Machine-learning estimates, not calculations

When Im-3m Ta(110) on a Fd-3m LaPt2(110) substrate is calculated with surrogate r²SCAN+rVV10, the interface separation energy is 3.89 J/m².
When Pm-3m ScPd3(111) on a Fm-3m Co2MnGe(100) substrate is calculated with surrogate r²SCAN+rVV10, the interface separation energy is 3.86 J/m².
When F-43m InP(100) on Pm-3m CsCl(110) is calculated with surrogate r²SCAN+rVV10, the interface separation energy is 0.5 J/m².
When C2/m Ta2Te3(20-1) on I4/mcm Hf2Ge(112) is calculated with surrogate r²SCAN+rVV10, the interface separation energy is 1.35 J/m².